Estimated by a model fitted to DFT

Compound  Space group  System  Method  Remark  Result
ordered Hf0.5Zr0.5O2  Pc  C–Fe complex (C_{O}–Fe_{Hf}), an ordered alloy  surrogate HSE06 hybrid DFT  shallow levels aren't counted  (1+/0) CTL above the VBM 3.4 eV
Si (silicon)  -  Zr_{i} diffusion, q=+1  ML-predicted HSE06 hybrid DFT  -  migration barrier 2.43 eV
GaP (gallium phosphide)  -  N_{i} diffusion, q=+2  surrogate r2SCAN meta-GGA  -  migration barrier 1.55 eV
ZrSiO4 (zirconium silicate)  I4_1/amd  Al_{i} diffusion, zircon-type, q=+1  surrogate HSE06 hybrid DFT  -  migration barrier 0.54 eV
monoclinic zirconia  P2_1/c  P–vacancy complex (P_{O}–V_{Zr})  surrogate HSE06 hybrid DFT  -  E_bind (Fermi energy at the conduction band edge, > 0 is attractive) 0.09 eV
rhombohedral lanthanum aluminate  -  Na–Na complex (Na_{La}–Na_{La})  ML-predicted HSE06 hybrid DFT  shallow levels aren't counted  (3−/4−) CTL above the VBM 1.07 eV
GaN (gallium nitride)  -  P–W complex (P_{N}–W_{Ga})  ML-predicted HSE06 hybrid DFT  shallow levels aren't counted  (3+/2+) CTL above the VBM 1.16 eV
α-alumina  R-3c  La–Na complex (La_{Al}–Na_{i})  ML-predicted HSE06 hybrid DFT  -  E_bind ((La_{Al}–Na_{i})[3+] formed from La_{Al}[2+] + Na_{i}[1+], > 0 is attractive) -0.29 eV
4H-silicon carbide  -  P–Mn complex (P_{C}–Mn_{i})  ML-HSE06 hybrid DFT  shallow levels aren't counted  (3+/2+) CTL above the VBM 0.51 eV
monoclinic hafnium oxide  -  B–In complex (B_{Hf}–In_{Hf})  ML-estimated HSE06 hybrid DFT  -  E_bind ((B_{Hf}–In_{Hf})[4−] formed from B_{Hf}[3−] + In_{Hf}[1−], > 0 is attractive) -0.24 eV
MgO  Fm-3m  Ba on Mg's site next to C on Mg's site  ML-estimated HSE06 hybrid DFT  shallow levels aren't counted  (2−/3−) CTL below the CBM 0.43 eV
zinc-blende GaAs  F-43m  Hf on Ga's site next to Mg on Ga's site  surrogate HSE06 hybrid DFT  -  E_bind (Fermi energy at mid-gap, > 0 is attractive) 0.31 eV